Machine-learning estimates, not calculations

estimated r2SCAN+rVV10 run on cubic LaPd3(100)/cubic yttrium hexaboride (111) stack finished: W_sep = 2.61 J m-2
estimated r2SCAN+rVV10 run on zinc(0001)/Ti-terminated titanium aluminum carbide 312 (0001) (remark: this method has passed no lab check, and failed one on pairs that react) finished: W_sep = 3.39 J m-2
estimated r2SCAN+rVV10 run on iridium(001)/C-terminated Ti3AlC(001) (remark: this method has passed no lab check, and failed one on pairs that react) finished: W_sep = 5.27 J m-2
estimated r2SCAN+rVV10 run on cubic ytterbium(110)/hexagonal ruthenium(10-11) stack finished: W_sep = 2.72 J m-2
estimated r2SCAN+rVV10 run on P43212 Y2Ge2O7(001) on Pmc21 ScAlN2(010) [wurtzite (10-10)] finished: W_sep = 1.99 J m-2
estimated r2SCAN+rVV10 run on Ta(110) on HfGeO4(112) (scheelite structure) (remark: this method failed a lab check: a work of adhesion's change between two substrates) finished: W_sep = 3.09 J m-2
estimated r2SCAN+rVV10 run on tetragonal titanium trialuminide (001)/cubic tin telluride (110) stack (remark: this method failed a lab check: work of separation) finished: W_sep = 1.5 J m-2
estimated r2SCAN+rVV10 run on P4/mmm BaNb4O6(100) on P21/c NdSe2(100) (remark: this method failed a lab check: work of separation) finished: W_sep = 1.9 J m-2
estimated r2SCAN+rVV10 run on rock-salt holmium monosulfide (100)/marcasite-type copper diselenide (001) stack finished: W_sep = 1.37 J m-2
estimated r2SCAN+rVV10 run on lanthanum(001)/nickel monosilicide (111) (remark: this method has passed no lab check, and failed one on pairs that react) finished: W_sep = 2.92 J m-2
estimated r2SCAN+rVV10 run on Pnma LaCrO3(001) on I-42d ZnSiAs2(110) finished: W_sep = 1.73 J m-2
estimated r2SCAN+rVV10 run on P6/mmm YCo5(11-21) on P63/mmc Zr(0001) finished: W_sep = 4.22 J m-2